Surrogate-model predictions for materials that may not exist.

We ran ML-r2SCAN+rVV10 on a (001) slab of tetragonal Ta$_{9}$Ti$_{3}$Bi$_{8}$Ir$_{9}$Rh$_{3}$ (P4/nmm) and found that its workfunction is 3.98 eV.
When a (20$\bar{2}$1) slab of hexagonal intermetallic Zr$_{3}$NiPt$_{2}$Zn$_{3}$ (P$\bar{6}$2m) is calculated with ML-r²SCAN, the workfunction is 4.01 eV.
When a (001) slab of tetragonal Co$_{4}$Ga$_{3}$Ge (cobalt gallium germanide) (P4/mmm) is calculated with ML-r²SCAN, the workfunction is 4.60 eV.
When a (001) slab of tetragonal LiLaI (lithium lanthanum iodide) (P4/nmm) is calculated with ML-r2SCAN+rVV10, the workfunction is 3.25 eV.
We ran ML-r²SCAN on the (100) surface of Sr2Pt2Si (C2/c) and found that its workfunction is 2.49 eV.
We ran ML-PBEsol on a (221) slab of cubic Tc$_{3}$Si (technetium silicide) (Pm$\bar{3}$n) and found that its workfunction is 4.57 eV.
We ran ML-r²SCAN on a (001) slab of orthorhombic intermetallic MgGa$_{3}$Sn (Pmmn) and found that its workfunction is 4.15 eV.
When a (10$\bar{1}$3) slab of hexagonal Ge (P6$_{3}$/mmc) is calculated with ML-r2SCAN+D4, the workfunction is 4.68 eV.
We ran ML-PBEsol on the (001) surface of PbWTe3 (Pnma) and found that its workfunction is 4.51 eV.
When a (11$\bar{2}$) slab of monoclinic intermetallic V$_{2}$RuPt$_{2}$ (C2/m) is calculated with ML-r²SCAN, the workfunction is 4.86 eV.
When a (310) slab of monoclinic intermetallic Cu$_{6}$Fe$_{5}$ (C2/c) is calculated with ML-r²SCAN, the workfunction is 4.63 eV.
We ran ML-r²SCAN on a (113) slab of tetragonal Pt$_{15}$Ga$_{4}$Si (platinum gallium silicide) (P4/mmm) and found that its workfunction is 5.16 eV.